Machine-learning estimates, not calculations

Task: estimate the surrogate DFT-HSE06 result for Ge on the C site next to the H interstitial in 4H-SiC (No. 186).
Answer: E_bind (neutral pair from neutral constituents, isolated defects minus complex) 0.36 eV

Task: estimate the ML-predicted DFT-r2SCAN result for V_Hf-mediated Cu_Hf diffusion in polar orthorhombic HfO₂ (-6 charge state).
Answer: migration barrier 2.24 eV

Task: estimate the estimated DFT-HSE06 result for Na on the Al site next to the F interstitial in corundum (Al₂O₃) (remark: shallow levels aren't counted).
Answer: charge-state transition level (0/1−) referenced to the VBM 1.25 eV

Task: estimate the ML-DFT-HSE06 result for Li on Ga's site next to Sc on Ga's site in beta-Ga2O3 (C2/m).
Answer: E_bind ((Li_Ga-Sc_Ga)¹⁻ from Li_Ga¹⁻ + Sc_Ga⁰, isolated defects minus complex) 0.14 eV